Rough figures, taken from calculations and perturbed at random

approximate HSE06 gives interstitial nitrogen in m-HfO$_{2}$ (remark: N_i(-3) can rearrange into a lower defect; the host may rearrange around N_i(-3); N_i can rearrange into a lower defect) a transition level above valence band (-1/-3) of 3.55 eV.

approximate HSE06 gives vanadium (V, which isn't a vacancy) on Si's site next to interstitial C in 4H-SiC (P63mc) a binding energy (positive if they attract) (vanadium_Si(0) + C_i(+1) → vanadium_Si–C_i(+1)) of 1.38 eV.